Machine-learning estimates, not calculations

According to estimated HSE06, the V_Hf-V_Hf pair in hafnon, HfSiO4 has a pair binding energy (v_Hf(-4) + v_Hf(-4) → v_Hf–v_Hf(-8)) of -2.78 eV.
According to ML-HSE06, the Al_Zn-Ge_Zn pair in InGaZnO4 in P2/m (an ordered alloy) has a binding energy (positive if they attract) (Al_Zn(+1) + Ge_Zn(+2) → Al_Zn–Ge_Zn(+3)) of -0.68 eV.
At the ML-predicted HSE06 level, a complex of F occupying one O site and the Fe interstitial at nearest-neighbour separation in cassiterite (SnO2) shows a pair binding energy for a Fermi level at mid-gap of -0.7 eV.
According to ML-predicted HSE06, Fe in place of one Y atom paired with a C atom at an interstitial site in C-type Y2O3 has a binding energy for Fe_Y(-1) + C_i(-1) → Fe_Y–C_i(-2) of 0.85 eV.
According to ML-estimated HSE06, the first-neighbour pair formed by N substituting for O and substitutional S on the O site in baddeleyite (ZrO2) has a pair binding energy at total charge +7 of 0.53 eV.
According to ML-predicted HSE06, the first-neighbour pair formed by Cl substituting for O and a single I atom replacing O in bixbyite In2O3 in Ia-3 has a pair binding energy (Cl_O(+1) + I_O(+1) → Cl_O–I_O(+2)) of -0.15 eV.
According to ML-estimated HSE06, a nearest-neighbor pair of interstitial Mn and substitutional Cl on the S sublattice in bulk 2H-WS2 has a neutral binding energy of 0.58 eV.
According to ML-HSE06, the nearest-neighbour configuration of substitutional Sb on the Si site and one N atom in an interstitial position in 4H-SiC has a fixed-charge binding energy for Sb_Si(+1) + N_i(+1) → Sb_Si–N_i(+2) of -0.75 eV.
According to estimated HSE06, Lu on Si's site next to a vacancy of Si in silicon has a pair binding energy (Lu_Si(0) + v_Si(0) → Lu_Si–v_Si(0)) of 3.06 eV.
According to surrogate hybrid DFT (HSE06), vanadium at an interstitial site adjacent to an Al atom occupying a Ga lattice site in CuAu-I ordered GaInAs2 in P-4m2 (long-range-ordered alloy) has a binding energy (positive if they attract) (Al_Ga(0) + vanadium_i(+1) → Al_Ga–vanadium_i(+1)) of 0.13 eV.
At the ML-predicted HSE06 level, a nearest-neighbor pair of a N_O substitution and Li in place of one Hf atom in ferroelectric orthorhombic HfO2 shows an energy lowering upon pairing, Li_Hf(-3) + N_O(+3) → Li_Hf–N_O(0) of 3.28 eV.
At the estimated HSE06 level, a Cr_i interstitial paired with a Ni atom at an interstitial site in α-Al2O3 shows an energy lowering upon pairing, Cr_i(-1) + Ni_i(0) → Cr_i–Ni_i(-1) of 1.04 eV.
At the estimated HSE06 level, a nearest-neighbor pair of a missing Ca atom and an Y atom occupying a Ca site in fluorite CaF2 shows an energy gain upon Y_Ca(+1) + v_Ca(0) → Y_Ca–v_Ca(+1) of 0.3 eV.
According to ML-estimated HSE06, the Sb_Si-Ge_i complex in zinc-blende SiGe (an ordered alloy) has a binding energy (positive if they attract) (Sb_Si(+1) + Ge_i(0) + e⁻ → Sb_Si–Ge_i(0)) of 0.12 eV.
At the surrogate HSE06 level, the nearest-neighbour pair of one Re atom in place of a host Ti atom and the Na interstitial in anatase TiO2 shows a binding energy associated with Re_Ti(0) + Na_i(+1) → Re_Ti–Na_i(+1) of 0 eV.
According to surrogate HSE06, a Mn_i interstitial beside substitutional indium on the lanthanum sublattice in hexagonal La2O3 has a complex binding energy for total charge 0 of 0.57 eV.